# Learned estimates of DFT results for possibly hypothetical materials (not first-principles results)

When Rb5TlF8 (Immm) is calculated with ML-r²SCAN+rVV10, the G is 11.8 GPa.
When H8 O3 P4 Rb4 Se9 (P2_1/c) is calculated with ML-r2SCAN meta-GGA, the G is 5.6 GPa.
We ran ML-r²SCAN+rVV10 on Cu4 S7 Se5 Y4 (R3m) and found that its G is 19.6 GPa.
When BaCa2BiAs (P4mm) is calculated with ML-r²SCAN+rVV10, the G is 10.5 GPa.
We ran ML-r2SCAN meta-GGA on O6 Ru1 Sr2 Ta1 (C2/m) and found that its G is 70 GPa.
When CeTa2GaCu2 (Imm2) is calculated with ML-r2SCAN meta-GGA, the G is 57 GPa.
We ran ML-HSE06 hybrid DFT on Sr2CaPa3N3O6 (I4/mcm) and found that its G is 64 GPa.
We ran ML-DFT-LDA on Br5 Hf5 O8 Po3 (I-4m2) and found that its G is 27.1 GPa.
We ran ML-r²SCAN+rVV10 on KGa2Cl7 (Pmma) and found that its G is 5.6 GPa.
When As1 O3 Sc1 (Pnma) is calculated with ML-r2SCAN meta-GGA, the G is 75 GPa.
We ran ML-r²SCAN+rVV10 on Hf1 Li1 Na1 O3 (C2/m) and found that its G is 67 GPa.
We ran ML-r2SCAN meta-GGA on Mg5 Mn2 Zr1 (Amm2) and found that its G is 30.2 GPa.